A fitted model's guesses for possibly hypothetical materials (not calculations)

ML-r2SCAN+rVV10 with HSE06 band edges predicts that Sb2Te3 monolayer on an As (0001) electrode (remark: this method failed a lab check) has a Schottky barrier to the conduction band of -0.11 eV.

ML-r2SCAN+rVV10 with HSE06 band edges gives Bi2Se3 monolayer on a Sn (101) electrode (remark: this method failed a lab check) a Schottky barrier to the conduction band of -0.78 eV.

ML-r2SCAN+rVV10 with HSE06 band edges predicts that InSe monolayer on a ZrSiSe electrode (remark: this method failed a lab check) has a Schottky barrier to the conduction band of 0.83 eV.

ML-r2SCAN+rVV10 with HSE06 band edges gives SnS2 monolayer on a Tl (10-10) electrode (remark: this method failed a lab check) a Schottky barrier to the conduction band of 0.16 eV.

ML-r2SCAN+rVV10 with HSE06 band edges gives WSSe monolayer (S side down) on a Tl (10-10) electrode (remark: this method failed a lab check) a Schottky barrier to the conduction band of 0.24 eV.

ML-r2SCAN+rVV10 with HSE06 band edges predicts that PtTe2 monolayer on a Mo (111) electrode (remark: this method failed a lab check) has a Schottky barrier to the conduction band of 1.14 eV.

ML-r2SCAN+rVV10 with HSE06 band edges predicts that GaS monolayer on a ZrSiSe electrode (remark: this method failed a lab check) has a Schottky barrier to the conduction band of 1.35 eV.

ML-r2SCAN+rVV10 with HSE06 band edges predicts that Sb2Te3 monolayer on a ZrTe2 electrode (remark: this method failed a lab check) has a Schottky barrier to the conduction band of 0.42 eV.

ML-r2SCAN+rVV10 with HSE06 band edges predicts that monolayer ZrS2 on Mg(0001) (remark: this method failed a lab check) has a Schottky barrier to the conduction band of 0.34 eV.

ML-r2SCAN+rVV10 with HSE06 band edges gives α-In2Se3 monolayer (tetrahedral In down) on a NiSi2 (110) electrode (remark: this method failed a lab check) a Schottky barrier to the conduction band of 0.57 eV.

ML-r2SCAN+rVV10 with HSE06 band edges gives SnO monolayer on a Cu (111) electrode (remark: this method failed a lab check) a Schottky barrier to the conduction band of 1.47 eV.

ML-r2SCAN+rVV10 with HSE06 band edges predicts that PdSe2 monolayer on a NbC (100) electrode (remark: this method failed a lab check) has a Schottky barrier to the conduction band of 0.72 eV.

ML-r2SCAN+rVV10 with HSE06 band edges predicts that monolayer GeS on CoSi2(110) (remark: this method failed a lab check) has a Schottky barrier to the conduction band of 1.23 eV.

ML-r2SCAN+rVV10 with HSE06 band edges predicts that MoSSe monolayer (S side down) on an In (101) electrode (remark: this method failed a lab check) has a Schottky barrier to the conduction band of 0.18 eV.

ML-r2SCAN+rVV10 with HSE06 band edges gives BiOBr monolayer on a V (110) electrode (remark: this method failed a lab check) a Schottky barrier to the conduction band of -0.59 eV.

ML-r2SCAN+rVV10 with HSE06 band edges gives WSSe monolayer (S side down) on a Td-WTe2 electrode (remark: this method failed a lab check) a Schottky barrier to the conduction band of 0.59 eV.

ML-r2SCAN+rVV10 with HSE06 band edges predicts that PtS2 monolayer on an AuAl2 (111) electrode (remark: this method failed a lab check) has a Schottky barrier to the conduction band of 1.02 eV.

ML-r2SCAN+rVV10 with HSE06 band edges gives phosphorene monolayer on a Ru (11-20) electrode (remark: this method failed a lab check) a Schottky barrier to the conduction band of 0.68 eV.

ML-r2SCAN+rVV10 with HSE06 band edges gives MoS2 monolayer on an IrTe2 electrode (remark: this method failed a lab check) a Schottky barrier to the conduction band of 0.79 eV.

ML-r2SCAN+rVV10 with HSE06 band edges predicts that monolayer PdS2 on NbS2 (remark: this method failed a lab check) has a Schottky barrier to the conduction band of 1.66 eV.

ML-r2SCAN+rVV10 with HSE06 band edges predicts that GaS monolayer on a ZrN (100) electrode (remark: this method failed a lab check) has a Schottky barrier to the conduction band of 0.43 eV.

ML-r2SCAN+rVV10 with HSE06 band edges predicts that monolayer SnS on VSe2 (remark: this method failed a lab check) has a Schottky barrier to the conduction band of 1.78 eV.

ML-r2SCAN+rVV10 with HSE06 band edges predicts that monolayer SnSe on Cd(0001) (remark: this method failed a lab check) has a Schottky barrier to the conduction band of 0.56 eV.

ML-r2SCAN+rVV10 with HSE06 band edges gives SnSe2 monolayer on a Pb (100) electrode (remark: this method failed a lab check) a Schottky barrier to the conduction band of 0.06 eV.

ML-r2SCAN+rVV10 with HSE06 band edges gives monolayer WSe2 on Pt(100) (remark: this method failed a lab check) a Schottky barrier to the conduction band of 1.10 eV.

ML-r2SCAN+rVV10 with HSE06 band edges gives MoSe2 monolayer on a NbS2 electrode (remark: this method failed a lab check) a Schottky barrier to the conduction band of 1.76 eV.

ML-r2SCAN+rVV10 with HSE06 band edges predicts that HfS2 monolayer on an Ag (100) electrode (remark: this method failed a lab check) has a Schottky barrier to the conduction band of 0.25 eV.

ML-r2SCAN+rVV10 with HSE06 band edges predicts that monolayer PdSe2 on TiTe2 (remark: this method failed a lab check) has a Schottky barrier to the conduction band of 1.28 eV.

ML-r2SCAN+rVV10 with HSE06 band edges gives SnS monolayer on a Ta2Se electrode (remark: this method failed a lab check) a Schottky barrier to the conduction band of 0.86 eV.

ML-r2SCAN+rVV10 with HSE06 band edges predicts that monolayer WSi2N4 on TiN(100) (remark: this method failed a lab check) has a Schottky barrier to the conduction band of 0.08 eV.

ML-r2SCAN+rVV10 with HSE06 band edges gives monolayer MoSSe (S side down) on Ca2N (remark: this method failed a lab check) a Schottky barrier to the conduction band of 0.42 eV.

ML-r2SCAN+rVV10 with HSE06 band edges gives MoSSe monolayer (S side down) on a Tl (10-10) electrode (remark: this method failed a lab check) a Schottky barrier to the conduction band of 0.18 eV.